Estimated by a model fitted to DFT

| formula | theory | remark | ideal work of separation [J/m2] |
|---|---|---|---|
| Fd-3m Fe3O4(111) on P63/mmc Hf2S(0001) | ML-r²SCAN+rVV10 | - | 3.2 |
| Dy (0001) (P63/mmc) deposited on LaSb (100) (Fm-3m) | ML-r²SCAN+rVV10 | - | 1.6 |
| HoMg (100) (Pm-3m) deposited on Pd (100) (Fm-3m) | ML-r²SCAN+rVV10 | - | 4.4 |
| HfTe5 (010) (Cmcm) deposited on MgBr2 (0001) (P-3m1) | ML-r²SCAN+rVV10 | this method failed a lab check: work of separation | 0.2 |
| I4/mmm Gd2BiO2(103) on I4/mmm WSi2(001) | ML-r²SCAN+rVV10 | - | 1.7 |
| Ta2AlC (0001) (P63/mmc) deposited on BaPd (010) (Cmcm) | ML-r²SCAN+rVV10 | - | 1.6 |
| ZrB12 (111) (Fm-3m) deposited on RbLaSe2 (0001) (R-3m) | ML-r²SCAN+rVV10 | this method failed a lab check: work of separation | 0.5 |
| SrMg2Bi2 (0001) (P-3m1) deposited on InAs (110) (F-43m) | ML-r²SCAN+rVV10 | - | 0.7 |
| CuInSe2 (101) (I-42d) deposited on BaPdS2 (110) (Cmcm) | ML-r²SCAN+rVV10 | - | 0.5 |
| P6322 BaAl2O4(0001) on Cmc21 Al4CO4(110) | ML-r²SCAN+rVV10 | - | 1.8 |
| Sr2Ru3O10 (100) (C2/m) deposited on SrCl2 (111) (Fm-3m) | ML-r²SCAN+rVV10 | this method failed a lab check: work of separation | 0.3 |
| Hf3AlN (010) (Cmcm) deposited on CaCN2 (01-12) (R-3m) | ML-r²SCAN+rVV10 | this method failed a lab check: work of separation | 1.3 |